At the ML-r²SCAN level, the Ta_Cu + Cu_Ta antisite pair in Mg<sub>3</sub>Ta<sub>2</sub>Cu<sub>6</sub>Ni (space group P2<sub>1</sub>/m) (charge: 0) shows a ΔE for site exchange of a nearby atom pair of 1.31 eV.